At the ML-r2SCAN meta-GGA level, Rb3Nb4CoSi2O16 (space group C2) shows a predicted energy band gap of 0.62 eV.
At the ML-r2SCAN meta-GGA level, IrPt3Zn4(1 0 4) (space group P4/mmm) shows a vacuum work function of 5.04 eV.